Machine-learning estimates for possibly hypothetical materials.

With ML-r2SCAN+rVV10 with HSE06 band edges, we obtain for the I4/mmm titanium trialuminide (101)/R3̄m barium hexafluorogermanate (112̄0) contact (remark: this method failed a lab check) an n-type SBH of 1.32 eV.
With ML-r2SCAN+rVV10 with HSE06 band edges, we obtain for the Im3̄m sodium(110)/P4̄3m copper tantalum sulfide (110) contact (remark: this method failed a lab check) an n-type SBH of 0.62 eV.
Calculations on the I4₁/amd tin(110)/P2₁3 zirconium oxysulfide (110) contact with ML-r2SCAN+rVV10 with HSE06 band edges (remark: this method failed a lab check) yield an n-type SBH of 1.02 eV.
With ML-r2SCAN+rVV10 with HSE06 band edges, we obtain for P63/mmc AuSn(0001) on R-3m Sb2Te2Se(0001) (remark: this method failed a lab check) an n-type SBH of -0.25 eV.
Calculations on the Cmcm zirconium digermanide (010)/I4/mmm barium peroxide (001) contact with ML-r2SCAN+rVV10 with HSE06 band edges (remark: this method failed a lab check) yield an n-type SBH of 2.10 eV.
Calculations on Fm-3m Pt(110) on P-421m SrSe3(001), fit 3 with ML-r2SCAN+rVV10 with HSE06 band edges (remark: this method failed a lab check) yield an n-type SBH of 0.83 eV.
Calculations on the P6₃/mmc Ti₂AlN(0001)/P4̄m2 CdZnTe₂(001) [zincblende (100)] contact with ML-r2SCAN+rVV10 with HSE06 band edges (remark: this method failed a lab check) yield an n-type SBH of 0.57 eV.
With ML-r2SCAN+rVV10 with HSE06 band edges, we obtain for the Fm3̄m palladium(100)/I4̄2d copper indium sulfide (101) contact (remark: this method failed a lab check) an n-type SBH of 0.39 eV.
With ML-r2SCAN+rVV10 with HSE06 band edges, we obtain for the Fd3̄m ZrW₂(111)/I4/mmm RbAgO(110) contact (remark: this method failed a lab check) an n-type SBH of 0.62 eV.
With ML-r2SCAN+rVV10 with HSE06 band edges, we obtain for the C2/m niobium ditelluride (101̄)/I4̄2m Cu₂HgGeS₄(001) contact (remark: this method failed a lab check) an n-type SBH of 0.58 eV.
Calculations on the P6/mmm magnesium diboride (0001)/P4₂/mnm magnesium fluoride (110) contact with ML-r2SCAN+rVV10 with HSE06 band edges (remark: this method failed a lab check) yield an n-type SBH of 2.43 eV.
With ML-r2SCAN+rVV10 with HSE06 band edges, we obtain for the P6/mmm scandium diboride (0001)/R3̄m bismuth telluride (0001) contact (remark: this method failed a lab check) an n-type SBH of -0.76 eV.
Calculations on the P3̄m1 titanium diselenide (0001)/Pmc2₁ AlGaN₂(010) [wurtzite (10-10)] contact with ML-r2SCAN+rVV10 with HSE06 band edges (remark: this method failed a lab check) yield an n-type SBH of 2.85 eV.
Calculations on the P6̄m2 niobium nitride (101̄0)/Fm3̄m magnesium stannide (110) contact with ML-r2SCAN+rVV10 with HSE06 band edges (remark: this method failed a lab check) yield an n-type SBH of 0.06 eV.
Calculations on the I4₁md niobium arsenide (001)/Pca2₁ CoSbSe(010) contact with ML-r2SCAN+rVV10 with HSE06 band edges (remark: this method failed a lab check) yield an n-type SBH of 0.36 eV.
With ML-r2SCAN+rVV10 with HSE06 band edges, we obtain for Fd-3m TiW(110) [bcc (110)] on R3m MoS2(0001) (remark: this method failed a lab check) an n-type SBH of 0.65 eV.
Calculations on the Fm3̄m silver(100)/Pnma lanthanum rhodate (110) contact with ML-r2SCAN+rVV10 with HSE06 band edges (remark: this method failed a lab check) yield an n-type SBH of 0.97 eV.
Calculations on Pm-3m RuAl(110) on F-43m BAs(111)A, fit 2 with ML-r2SCAN+rVV10 with HSE06 band edges (remark: this method failed a lab check) yield an n-type SBH of 1.22 eV.
With ML-r2SCAN+rVV10 with HSE06 band edges, we obtain for the Pm3̄m CuAu₃(100)/I4/mmm Sr₃Ti₂O₇(001) contact (remark: this method failed a lab check) an n-type SBH of 0.71 eV.
With ML-r2SCAN+rVV10 with HSE06 band edges, we obtain for Fd-3m ZrW2(100) on C2/m As2Te3(001) (remark: this method failed a lab check) an n-type SBH of 0.19 eV.
With ML-r2SCAN+rVV10 with HSE06 band edges, we obtain for the Pnma IrGe(001)/I4/mmm strontium orthotitanate (001) contact (remark: this method failed a lab check) an n-type SBH of 0.18 eV.
With ML-r2SCAN+rVV10 with HSE06 band edges, we obtain for the Pm3̄m TmTl(110)/P3̄m1 palladium thiophosphate (0001) contact (remark: this method failed a lab check; 4f levels left out) an n-type SBH of 0.75 eV.
Calculations on the I4/m Ti₅Te₄(100)/Pbcn rhodium(III) sulfide (100) contact, lattice match 2 with ML-r2SCAN+rVV10 with HSE06 band edges (remark: this method failed a lab check) yield an n-type SBH of 0.50 eV.
Calculations on the P6/mmm magnesium diboride (0001)/Pn3̄m cuprous oxide (111) contact with ML-r2SCAN+rVV10 with HSE06 band edges (remark: this method failed a lab check) yield an n-type SBH of 0.85 eV.